crystal; space group; system; method; remark; result
Sr5Pb3F; #140; -; ML-r²SCAN; -; ωp 1.5 eV
CsTlSn4P6O24; P1; N on O's site, in the growth that favours it most; ML-r2SCAN with HSE06 band edges; further charges may be stable; defect formation energy with EF halfway between the VBM and CBM 3.6 eV
BaSiO2(SO4); #4; -; ML-r²SCAN; -; E_form -2.5 eV/atom
BiMgVO5; #14; Bi-site Sn, at the chemical potential limit most favorable to the defect; ML-r2SCAN with HSE06 band edges; further charges may be stable; defect formation energy with EF halfway between the VBM and CBM 1.3 eV
ZrCuGeSb; P4/nmm; (001) surface; ML-r²SCAN; -; workfunction 4.8 eV
Bi–Ge–Se glass (20 at.% Bi, 24 at.% Ge and 56 at.% Se); -; -; ML-r2SCAN with HSE06's shift; "a learned potential made the glass; this method failed a lab check"; predicted optical gap E_opt from Tauc extrapolation 1.3 eV
amorphous Si50Hf31Al19 oxynitride with 44% N; -; -; ML-r2SCAN+rVV10; a learned potential made the glass; material density 5.3 g/cm3
Fe3Rh2Ir6; #2; (001) slab; ML-r²SCAN; -; Ead of F using r²SCAN -0.2 eV
Be4Al6Sn3Sb6Te4As8; R3m; -; ML-GGA-PBEsol; -; E_form -0.2 eV/atom
Y3Ba on amorphous HfO2; -; -; ML-r²SCAN; "a learned potential made the glass; this method failed a lab check"; effective work function 3.2 eV
Sc3Ti3N5; #8; (20-1) slab; ML-r²SCAN; -; surface formation energy 1.6 J/m²
Ge–Si–Te–Se glass (13 at.% Ge, 35 at.% Si, 24 at.% Te and 28 at.% Se); -; -; ML-r²SCAN; a learned potential made the glass; zero-frequency dielectric constant 11
BaRu3; #221; neutral Ru-site vacancy, Ru-rich chemical potentials; ML-r²SCAN; -; E_form 0.0 eV
Pt5CaSi; P4/mmm; (113) surface; ML-r2SCAN+rVV10; -; workfunction 4.6 eV
Co2Hg3O3; #155; (0001) slab; ML-RPBE; -; oxygen adsorption energy calculated with the RPBE functional 2.6 eV
RbBrO3; #160; -; ML-r²SCAN; -; E_form -0.7 eV/atom
Hf in the Co matrix (T = 400 K); -; -; ML-r²SCAN; -; free energy of grain boundary segregation -0.8 eV
YTi5Si2Ni9Ir5; Amm2; -; ML-r²SCAN; -; ωp 2.1 eV
Hf15Sn3PdPb3O41; Cm; -; ML-HSE; -; high-frequency dielectric constant 4.5
amorphous Ta49Se33Bi18 oxide; -; -; ML-r²SCAN; a learned potential made the glass; zero-frequency dielectric constant 18
As–Te–Se glass (8 at.% As, 6 at.% Te and 86 at.% Se); -; -; ML-r2SCAN+rVV10; a learned potential made the glass; Young's modulus of elasticity 12 GPa
Ca2Zn2As3; #12; (001) slab, from the bulk band edges; ML-r²SCAN; -; ionization energy 3.6 eV
SiZrON glass (29.4 at.% Si, 4.8 at.% Zr, 60.5 at.% O and 5.3 at.% N); -; -; ML-r2SCAN+rVV10; a learned potential made the glass; formation energy -2.9 eV/atom
Sn2TePt4O10; #7; -; ML-r²SCAN; -; modulus of rigidity (G) 69 GPa